README: all listed values are machine-learned estimates of what the stated method would give and should not be cited as calculations or measurements. Some random noise has been added.

Property: pairwise binding energy; system: an extra Nb atom between lattice sites and the La-on-B substitution side by side in BN (F-43m) (remark: all defects neutral); surrogate HSE06 value: about -0.15 eV.
We report the surrogate HSE06 pair stabilization energy (energy saved by combining two neutral defects into a neutral complex) for Cl substituting for S next to the F_S substitutional defect in monolayer MoS2 as 1.09 eV.
In the surrogate HSE06 description of a defect pair in bulk 2H-WS2 with an extra F atom between lattice sites next to one Mn atom in an interstitial position, the binding energy (energy released when two neutral defects form a neutral pair) is about 2.4 eV.
In the surrogate HSE06 description of the nearest-neighbour pair of Pd substituting for In and the Au interstitial in zinc-blende InP, the pairing energy (isolated neutral defects minus neutral pair, positive if bound) is about 1.18 eV.
For the pair binding strength (energy by which the neutral pair lies below its separate neutral constituents) of the nearest-neighbour pair of Mn at an interstitial site and the Co-on-Hf substitution in monoclinic HfO2, surrogate HSE06 yields 5.99 eV.
According to surrogate HSE06, the binding energy (separated minus paired, all defects neutral) for a complex of vanadium occupying one In site and a single Ni interstitial at nearest-neighbour separation in In2O3 equals about 0.9 eV.
The binding energy (energy released when two neutral defects form a neutral pair) obtained with surrogate HSE06 for a defect pair in rutile GeO2 with interstitial Cu next to Mn substituting for Ge is about 3.22 eV.
